Machine-learning estimates, not calculations

Q: What does surrogate r2SCAN+rVV10 give for Immm Nb3B4(001) on P-4m2 HgCdTe2(100) [zincblende (110)] (remark: this method failed a lab check: work of separation)?
A: The work of separation is 2.24 J/m².

Q: What does surrogate r2SCAN+rVV10 give for NbPd3(112) [I4/mmm]/PtGe(001) [Pnma]?
A: The work of separation is 2.94 J/m².

Q: What does surrogate r2SCAN+rVV10 give for I4/mcm TiSb2(110) on P-3m1 ZrS2(0001) (remark: this method failed a lab check: work of separation)?
A: The work of separation is 0.56 J/m².

Q: What does surrogate r2SCAN+rVV10 give for MoO2(100) [P42/mnm]/Ba2HfS4(001) [I4/mmm] (remark: this method failed a lab check: work of separation)?
A: The work of separation is 0.76 J/m².